Estimated by a model fitted to DFT

Formula, Symmetry, Case, Method, Remark, Result
β-Si3N4, -, nearest-neighbor pair of a Re_Si substitution and Ge at a Si site, surrogate HSE06, shallow levels aren't counted, E(0/-1) − E_VBM 4.12 eV
monoclinic HfO2, -, Mg_Hf-Cr_i complex, ML-estimated HSE06, shallow levels aren't counted, "-1/-2 level, VBM-referenced 4.42 eV"
tetragonal SrTiO3, I4/mcm, Si on O's site next to Zn on Ti's site, estimated HSE06, shallow levels aren't counted, transition level above valence band (+4/+2) 1.79 eV
wurtzite GaN, -, "Ba_Ga substitution next to an extra, interstitial Li atom", ML-predicted HSE06, -, pair binding energy (Ba_Ga(0) + Li_i(+1) → Ba_Ga–Li_i(+1)) 0.47 eV
SiO2, P3221, "Fe migration by the interstitial mechanism, α-quartz, charge +3", ML-HSE06, -, migration barrier 0.3 eV
zinc-blende ZnTe, -, Si_Zn substitution next to a vacancy on the zinc site, surrogate HSE06, -, binding energy for Si_Zn(0) + v_Zn(-2) → Si_Zn–v_Zn(-2) 0.28 eV
zinc-blende CdTe, -, Ca_Cd-In_Cd pair, surrogate HSE06, -, pair binding energy at total charge +1 0.04 eV
h-BN, P63/mmc, first-neighbour pair formed by substitutional Ti on the B site and an interstitial F atom, ML-predicted HSE06, -, binding energy in the neutral charge state 4.37 eV
wurtzite AlN, -, As_N-Mn_i pair, ML-HSE06, -, fixed-charge binding energy (q = +1) 0.54 eV
Si, -, "Ni(i)(+1), diamond-cubic", ML-estimated r2SCAN, -, kinetic barrier to long-range diffusion 0.23 eV
bixbyite In2O3, Ia-3, I on O's site next to La on In's site, surrogate HSE06, shallow levels aren't counted, E(+4/+3) − E_VBM 0.18 eV
MgO, -, "+3 state of Cl on O moving with a neighbouring V_O, rock-salt", ML-predicted HSE06, -, migration barrier 2.35 eV
quartz-type GeO2, -, substitutional Cd on the Ge sublattice next to a Sb atom occupying a Ge site, ML-predicted HSE06, -, binding energy at E_F = mid-gap 1.57 eV
4H-SiC, -, Cd_C-O_C complex, surrogate HSE06, shallow levels aren't counted, location of ε(+2/+1) above the valence band edge 0.65 eV
BAs, F-43m, "hafnium migration by the vacancy mechanism, zinc-blende, on B's site, paired with a vacancy of B, charge -1", ML-HSE06, -, migration barrier 3.73 eV
zinc-blende GaSb, -, single P atom replacing Ga with In occupying one Ga site as its nearest neighbour, ML-HSE06, -, charge-conserving binding energy for In_Ga(0) + P_Ga(0) → In_Ga–P_Ga(0) 0.16 eV